- 1L platinum ditelluride contacted by tantalum carbide (100): ML-r2SCAN+rVV10 with HSE06 band edges (remark: this method failed a lab check) electron barrier 0.53 eV
- BaSr(BO3)F (#5): ML-r²SCAN shear modulus 28.2 GPa
- NaTlUBr6 (#2): ML-r2SCAN+U+rVV10 hole mass 9.0 m_e
- ZrRuO4 (I41/amd): ML-r2SCANh formation energy -2.30 eV/atom
- Sn3GeO5 (#4), Ni_Sn defect: an ML model of the study of a defect (r2SCAN, against HSE06's band edges) (remark: further charges may be stable) defect's formation energy in mid-gap, under the growth that favours it 1.34 eV
- Sr5Ca6Ti8O27 (P-6c2): ML-DD-r2SCANH with spin-orbit coupling predicted band gap 4.32 eV
- Mg2Al2InPd2Pt3 (#8): ML-r²SCAN plasma frequency 6.00 eV
- CaTiTeO6 (#149), Bi_Ti defect, under the most favorable growth conditions for the defect: ML-r2SCAN with HSE06 band edges (remark: further charges may be stable) formation energy with Fermi level in mid gap 1.49 eV